| formula | method | interface dipole Δ [eV] |
|---|---|---|
| K2S3(110) deposited on hexagonal MoTe2(0001), fit 2 | ML-r2SCAN+rVV10 | -0.53 |
| P-3m1 SnS2(0001) on R-3m TlBiTe2(10-14) | ML-r2SCAN+rVV10 | 0.47 |
| P63/mmc AgAlO2(10-10) on P63/mmc MoSe2(0001) | ML-r2SCAN+rVV10 | 0.02 |
| SrMoO4(001) deposited on NaHoS2(10-14) | ML-r2SCAN+rVV10 | -0.36 |
| Cr2AlC(0001) deposited on SrGeTeO6(11-20), fit 2 | ML-r2SCAN+rVV10 | -0.18 |
| La2GeI2(0001) deposited on cubic PbTiO3(110) | ML-r2SCAN+rVV10 | -0.20 |
| Re(10-10) deposited on CaCd2P2(0001) | ML-r2SCAN+rVV10 | 1.50 |
| PtS2(0001) deposited on Ba2NF(0001) | ML-r2SCAN+rVV10 | 2.24 |